According to ML-r²SCAN+D3, a-Sb<sub>36</sub>Se<sub>64</sub> (remark: a learned potential made the glass) has a predicted gap without tail states of 1.22 eV.

At the ML-r²SCAN+D3 level, amorphous As31Sb9Se52S8 (remark: a learned potential made the glass) shows a predicted gap without tail states of 1.64 eV.

According to ML-r2SCAN, a-Ti<sub>0.59</sub>Si<sub>0.41</sub>O<sub>2</sub> (remark: a learned potential made the glass) has a predicted gap with tail states of 3.05 eV.

According to ML-HSE06, a-La<sub>0.51</sub>Ti<sub>0.31</sub>Al<sub>0.18</sub>O<sub>1.655</sub> (remark: a learned potential made the glass) has a predicted gap with tail states of 4.80 eV.

According to ML-HSE06, a-Si<sub>0.79</sub>Al<sub>0.21</sub>O<sub>x</sub>N<sub>y</sub> (N/(N+O) = 0.1) (remark: a learned potential made the glass) has a predicted gap with tail states of 5.28 eV.

According to ML-HSE06, amorphous As40Si22Ge12Te14Se12 (remark: a learned potential made the glass) has a predicted gap without tail states of 1.70 eV.

At the ML-r²SCAN+D3 level, a-Ga<sub>4</sub>Ge<sub>25</sub>Sb<sub>9</sub>Se<sub>62</sub> (remark: a learned potential made the glass) shows a predicted gap without tail states of 1.67 eV.

According to ML-HSE06, a-As<sub>21</sub>Ge<sub>37</sub>S<sub>42</sub> (remark: a learned potential made the glass) has a predicted gap without tail states of 2.01 eV.

At the ML-HSE06 level, a-Ge<sub>36</sub>S<sub>34</sub>Sb<sub>5</sub>Si<sub>16</sub>Te<sub>9</sub> (remark: a learned potential made the glass) shows a predicted gap without tail states of 1.81 eV.

At the ML-HSE06 level, a-Si<sub>0.59</sub>Al<sub>0.36</sub>Ta<sub>0.05</sub>O<sub>x</sub>N<sub>y</sub> (N/(N+O) = 0.4) (remark: a learned potential made the glass) shows a predicted gap with tail states of 4.09 eV.

According to ML-HSE06, amorphous Ta55Si45 oxynitride with 6% N (remark: a learned potential made the glass) has a predicted gap with tail states of 4.27 eV.

At the ML-r2SCAN level, amorphous Al87La13 oxynitride with 18% N (remark: a learned potential made the glass) shows a predicted gap with tail states of 3.21 eV.